Output of a DFT surrogate (not simulated directly)

compound; space group; functional; shear elastic modulus [GPa]
Ba3In2Si4; C2/m, no. 12; ML-DFT-r2SCAN; 32.6
AlZnCoAs4Pd5; P4; ML-DFT-r2SCAN; 37.8